Estimates from a network trained on simulations for known or invented materials (not calculations)

compound, space group, system, method, remark, result
interface between largely disordered HfPb and a-HfO2, -, -, ML-DFT-r2SCAN, a learned potential made the glass, unrelaxed work of adhesion 2.1 J/m²
Be7Te10, R32, -, ML-DFT-r2SCAN, -, static dielectric constant κ 9
NdMnCo3B, Pmmm, -, ML-DFT-r2SCAN, 4f levels left out, predicted band gap Eg 0.0 eV
SrLa3Ge8, P-4m2, -, ML-DFT-r2SCAN, -, unscreened plasma frequency 3.6 eV
NbAuAl2, P21/c, -, ML-DFT-r2SCAN, -, predicted band gap Eg 0.0 eV
AcCl2F, R3m, -, ML-r2SCAN+rVV10, -, hole effective mass 2.5 m_0
HoVO4 (holmium orthovanadate), C2/c, F_{O} center, ML-r2SCAN with HSE06 band edges, further charges may be stable; 4f levels left out, ε(+/0) − Ev 2.9 eV
Cu7Te4, P21212, (001) slab, ML-DFT-r2SCAN, -, surface energy σ 0.2 J/m²
"β-Al0.75Ga1.25O3/β-Al0.5In0.25Ga1.25O3 heterojunction, coherently strained to (−201)-oriented β-Al0.5Ga1.5O3", -, -, an ML model of a dielectric-dependent hybrid + SOC, this method failed a lab check, conduction-band offset (second layer minus the first layer) -0.4 eV
amorphous Al26.3Si6.6Lu5.8O61.3, -, -, ML-r2SCAN+rVV10, a learned potential made the glass, ΔEf -3.3 eV atom⁻¹
amorphous Si26.4Al6.7Zn2.1O64.9, -, -, ML-r2SCAN+rVV10, a learned potential made the glass, Young's modulus 71 GPa
film of Mo3Os on Ge(110), -, -, ML-r2SCAN with HSE06 band edges, this method failed a lab check, Schottky barrier Φn 0.6 eV
amorphous Ti26.4La5.1Nb2.4O66.2, -, -, ML-DFT-r2SCAN, a learned potential made the glass, static relative permittivity 31
AlHfBO5, P21/c, -, ML-DFT-r2SCAN, -, static dielectric constant κ 12
"film of TaRh3 on Si(111), with Mg segregated at the interface", -, -, ML-DFT-r2SCAN, -, specific interface energy γi -0.6 J/m²
Hf3As4, I-43d, S_{As} center, ML-r2SCAN with HSE06 band edges, further charges may be stable, ε(+/0) − Ev 0.6 eV
Pd(001) on Mg-ended KMgF3(001) (cubic perovskite structure), -, -, ML-r2SCAN+rVV10 with HSE06 band edges, -, Schottky barrier Φn 5.1 eV
AuSn(10-10) on top of CsN3(101), -, -, ML-r2SCAN+rVV10, this method failed a lab check, ideal work of separation 0.3 J/m²
Pd2CoTe2, P63/mmc, -, ML-DFT-r2SCAN, -, compression modulus 102 GPa
Al3O3(PO4), R3m, (11-20) surface, ML-r2SCAN+U, -, ionization potential 7.4 eV
1L-GeSe in contact with TiC(100), -, -, ML-r2SCAN+rVV10, -, rigid work of separation 0.9 J/m²
SrTi2Bi2O, P4/mmm, (001) slab, ML-DFT-r2SCAN, -, ΔE_F* (r2SCAN) -2.4 eV
Pd9BiSb2, P21/m, -, ML-DFT-r2SCAN, -, shear modulus 32 GPa
monolayer PdSe2 on Hf(0001), -, -, ML-r2SCAN+rVV10 with HSE06 band edges, this method failed a lab check, Schottky barrier Φn 1.2 eV
amorphous (Bi0.58In0.42)2O3, -, -, ML-r2SCAN+rVV10, a learned potential made the glass, Young's modulus 57 GPa
"KTa0.5Nb0.5O3/BaTiO3 heterojunction, coherently strained to (001)-oriented SrTiO3", -, -, an ML model of a dielectric-dependent hybrid + SOC, this method failed a lab check, conduction-band offset (second layer minus the first layer) 0.3 eV
CaCoSi2, Pbcm, (100) surface, ML-DFT-r2SCAN, -, workfunction 3.0 eV
"amorphous germanium-arsenic-selenium (8 at.% Ge, 16 at.% As and 76 at.% Se)", -, -, ML-r2SCAN+rVV10, a learned potential made the glass, ΔEf 0.0 eV atom⁻¹
SnGe4S5, R3m, (0001) surface, ML-r2SCAN+rVV10, -, ionization potential 4.8 eV
Hg2NiSeO6, R-3, -, ML-r2SCAN+U+rVV10, -, predicted band gap Eg 0.5 eV
"CuBSe2(101) with a Pd(111) overlayer, lattice match 3", -, -, ML-r2SCAN+rVV10 with HSE06 band edges, this method failed a lab check, Schottky barrier Φn 1.7 eV
amorphous Si14Ta14Ti3.1O69, -, -, an ML model of a learned potential, -, ρ_mass 4.4 g/cm³